Surrogate-model predictions

MoO3 (100) on top of SrCuAs (10-10) was studied in ML-predicted r2SCAN+rVV10, where its work of separation equals 0.8 J/m².
Within ML-predicted r2SCAN+rVV10, NiB (110) on top of PbF4 (001) (remark: this method failed a lab check: work of separation) is found to have a work of separation of 2.4 J/m².
PtGe2 (101) on top of Be (0001) was studied in ML-predicted r2SCAN+rVV10, where its work of separation equals 2.5 J/m².
V (100) on top of Ba2ZnO3 (001) was studied in ML-predicted r2SCAN+rVV10 (remark: this method failed a lab check: work of separation), where its work of separation equals 1.5 J/m².